# Machine-learning estimates for real and hypothetical materials (not simulated directly)

With ML-DFT-r2SCAN, we obtain for Cu3SbSe3 (Pnma) a CBM effective mass of 0.6 mₑ.

Calculations on Tl(NH3)2Cl (C2/c) with ML-r2SCAN+rVV10 yield an effective mass of holes of 2.0 mₑ.